These calculated values have been blurred a little, so none is exact

approximate HSE06 run on orthorhombic HfO2 (No. 29), complex of substitutional lanthanum on the hafnium site and substitutional aluminum on the hafnium site (remark: the host may rearrange around Al_Hf–La_Hf(0)) finished: (-2/0) CTL above the VBM = 1.68 eV